monoclinic PrCu3AuTe2 (space group P21/m), (201) face
functional: ML-DFT (r2SCAN)
WF: 4.10 eV

Hf$_3$Cd$_3$O (100) (space group Fd$\bar{3}$m)
functional: ML-DFT (r2SCAN)
WF: 3.85 eV

Ag$_2$HfGe (111) (space group Fm$\bar{3}$m)
functional: ML-DFT (r2SCAN)
WF: 4.65 eV

Mn3Fe21Ir4Rh8 (space group P312), (11-23) surface
functional: ML-DFT (r2SCAN)
WF: 4.51 eV

Co$_3$TcRe$_5$ (101) (space group Imma)
functional: ML-DFT (r2SCAN)
WF: 4.71 eV

CrPt$_9$Zn$_2$ (101) (space group P4/mmm)
functional: ML-DFT (r2SCAN)
WF: 4.90 eV

PaUTi (30$\bar{3}$1) (space group P6/mmm)
functional: ML-DFT (r2SCAN)
WF: 3.54 eV

Ca$_4$MgPdSi$_2$ (321) (space group I4/mcm)
functional: ML-DFT (PBEsol)
WF: 2.98 eV